Estimated by a model fitted to DFT

## monoclinic Cu$_{6}$Sn$_{5}$(001)/orthorhombic Rb$_{2}$PtS$_{2}$(001)
ML-predicted r2SCAN+rVV10 results
remark: this method failed a lab check: work of separation
work per unit area to separate the interface into two free surfaces: 0.43 J m⁻²

## R-3m KTbS2(0001) on Pm-3m SrZrO3(100)
ML-predicted r2SCAN+rVV10 results
work per unit area to separate the interface into two free surfaces: 0.42 J m⁻²